# ML estimates for possibly hypothetical materials (not simulated directly)

Within ML-DFT-r2SCAN, amorphous Mo₆₁Al₃₉ (remark: a learned potential made the glass) is found to have a density of 7.38 g/cm³.

Within ML-r²SCAN+rVV10, the interchange of one Zn atom and one Se atom in ordered Mg₀.₂₅Zn₀.₇₅Se (space group Pnma) (charge: 0) is found to have an energy to exchange two nearby atoms of 5.61 eV.

P4/nmm LaOCl(001) on P63/mmc MnAs(10-10) was studied in ML-r²SCAN+rVV10 (remark: this method failed a lab check), where its work of separation equals 0.30 J/m².

Within an ML model of a dielectric-dependent hybrid with spin–orbit coupling, BaTiO3/SrZr0.25Ti0.75O3 on PbZr0.25Ti0.75O3(001) (remark: this method failed a lab check) is found to have a hole barrier from the first layer into the second of 0.36 eV.

The (101) face of MgAlPO (space group Pnma) was studied in ML-r²SCAN+rVV10, where its ionization potential equals 4.64 eV.

two-layer CaHI was studied in ML-r²SCAN+rVV10 (remark: this method failed a lab check), where its work of separation equals 0.229 J/m².

Within ML-DFT-PBEsol, La5As4S (space group I4/mmm) is found to have a resistivity at 300 K of 27.7 μΩ cm.

Li₂MgSiSeS₃ (space group Cm) was studied in ML-r²SCAN, without spin-orbit coupling, over all directions, where its mean electron mass equals 0.48 electron masses.